A fitted model's guesses for materials that may not exist

When an Ag2InScTe2Se2(110) slab (C2, No. 5) (from the bulk band edges) is calculated with ML-DFT-HSE06, the E_vac − E_CBM is 4.19 eV. We ran ML-DFT-r2SCAN on Sc3CoPt2 (Cmmm, No. 65) and found that its density of states at the Fermi level with spin-orbit coupling is 0.427 per eV per atom. When a neutral O vacancy in Zr2Re2SnSe2O18 (P-3m1) is calculated with ML-r2SCAN+rVV10, the change in net magnetic moment per vacancy is -0.001 μ_B. We ran ML-r2SCAN with spin–orbit coupling on Ba3MgGe2O8 (C2/c, No. 15) and found that its conduction-band spin splitting Δc is 0.0 meV. When BaLu2CuS5 (Pnma) is calculated with ML-r2SCAN shifted to the HSE06 gap, the direct optical absorption coefficient α at λ = 589 nm is 8.3 per μm. We ran ML-DFT-r2SCAN on Sc6Ni5Al (Cmmm, No. 65) and found that its P-wave velocity VP is 5.80 km/s. We ran ML-DD-r2SCANH with spin-orbit coupling on AgBaTiSbO6 (R3m, No. 160) and found that its difference between the lowest direct and fundamental band gaps (E_dir − Eg) in DD-r2SCANH is 0.024 eV. When MgHgI4 (R-3m) is calculated with ML-r2SCAN shifted to the HSE06 gap with spin–orbit coupling, the theoretical maximum power conversion efficiency of a 0.5 μm thick solar cell from direct absorption is 11.1 %. When VPt3/diamond (110) is calculated with ML-r2SCAN with HSE06 band edges (remark: this method failed a lab check), the p-SBH is 1.09 eV. When Co6Ni3Pt3W4 (Pmmm, No. 47) is calculated with ML-DFT-r2SCAN, the reflectance at a wavelength of 450 nm is 61.7 %. We ran ML-r2SCAN with spin–orbit coupling on Rb2MoSe4 (Pnma) and found that its valence-band spin splitting is 0.00 meV. We ran ML-DFT-r2SCAN on Y2Ir3CuSi4 (P-4m2, No. 115) and found that its C66 is 34.5 GPa. When C18H18BNO (P-1) is calculated with ML-r2SCAN+rVV10, the electron density-of-states effective mass is 6.2 m_0. When TlMgF5 (Immm) is calculated with ML-r2SCAN shifted to the HSE06 gap with spin–orbit coupling, the direct optical absorption coefficient α at λ = 589 nm is 0.0 per μm. When Sc2CrSb5TeS7 (Pmma, No. 51) is calculated with ML-DFT-r2SCAN, the magnetisation μ0M is 0.009 T. When LaNiAl3 (C2/m, No. 12) is calculated with ML-DFT-r2SCAN, the magnetization M is 0.000 μB per atom. When La2TeS2 (Cmmm, No. 65) is calculated with ML-r2SCAN+rVV10, the shear wave velocity is 1.93 km/s. When InSnSrF6 (P1, No. 1) is calculated with ML-r2SCAN+U+rVV10 and HSE06, the largest effective transverse piezoelectric coefficient of a clamped film is 0.95 C m⁻². We ran ML-DFT-r2SCAN on Ba3Ni2B15Pt5 (R-3, No. 148) and found that its E_coh per atom is 5.83 eV atom⁻¹. When BaRhNaO3 (P21/m) (at 300 K) is calculated with ML-DFT-r2SCAN, the ω at 50% κph accumulation is 57.3 1/cm. When Ir2SnZn5 (I4/mmm, No. 139) is calculated with ML-DFT-r2SCAN, the B/G is 2.84. We ran ML-r2SCAN+rVV10 on KLiU2S5 (I4/mcm) (at 300 K) and found that its lattice heat conductivity is 1.67 W/m-K. When CaTi2Pt2 (I4/mmm, No. 139) is calculated with ML-DFT-r2SCAN, the width of the photon-energy range with hyperbolic dispersion is 0.000 eV. We ran ML-DFT-r2SCAN on LaTi (Cm, No. 8) and found that its unscreened Drude plasma energy is 2.09 eV.